Q: What does ML-r²SCAN give for PrRhP3 [I4mm]?
A: The intensity reflection coefficient at 550 nm is 47.3 %.

Task: estimate the ML-r²SCAN result for Ag2 Ga2 Rh1 [C2/m, No. 12].
Answer: intensity reflection coefficient at 550 nm 55.0 %

Q: What does ML-r²SCAN give for Be1 Cu3 Mg2 [P4₃32, No. 212]?
A: The intensity reflection coefficient at 550 nm is 74.0 %.

Q: What does ML-r2SCAN+rVV10 give for Ir1 O8 Sn3 [R3̄m, No. 166]?
A: The intensity reflection coefficient at 550 nm is 13.8 %.

Task: estimate the ML-r²SCAN result for Cu3 Ga1 Ir4 La2 [P4̄m2, No. 115].
Answer: intensity reflection coefficient at 550 nm 57.9 %

Q: What does ML-r²SCAN give for Co1 Pd5 Sm1 [P4/mmm, No. 123]?
A: The intensity reflection coefficient at 550 nm is 52.0 %.

Task: estimate the ML-r²SCAN result for Ag1 Ca1 Sn1 Y1 [P4₂/mmc, No. 131].
Answer: intensity reflection coefficient at 550 nm 48.8 %

Task: estimate the ML-r²SCAN result for Ag6 Al2 As1 Nb1 Sc1 [P1, No. 1].
Answer: intensity reflection coefficient at 550 nm 53.7 %

Task: estimate the ML-r²SCAN result for RhCo2Au [R-3m].
Answer: intensity reflection coefficient at 550 nm 66.5 %

Q: What does ML-r²SCAN give for La5 Mg1 [Pmn2₁, No. 31]?
A: The intensity reflection coefficient at 550 nm is 71.5 %.

Q: What does ML-r²SCAN give for B4 Rh4 Sc1 [P4₂/nmc, No. 137]?
A: The intensity reflection coefficient at 550 nm is 52.6 %.

Task: estimate the ML-r2SCAN+rVV10 result for Ag1 Ba4 Cu1 [P2/m, No. 10].
Answer: intensity reflection coefficient at 550 nm 53.4 %

Task: estimate the ML-r²SCAN result for Sc10Ti2InP2Pt5 [Immm].
Answer: intensity reflection coefficient at 550 nm 45.3 %

Q: What does ML-r2SCAN+rVV10 give for Ag4 Cu9 Rb3 [R3̄m, No. 166]?
A: The intensity reflection coefficient at 550 nm is 55.3 %.

Task: estimate the ML-r²SCAN result for Ge2 Si2 Sr3 [P4/mmm, No. 123].
Answer: intensity reflection coefficient at 550 nm 37.2 %

Q: What does ML-r²SCAN give for Fe4 Ge4 Sc1 Si6 Ti4 [Cm, No. 8]?
A: The intensity reflection coefficient at 550 nm is 50.3 %.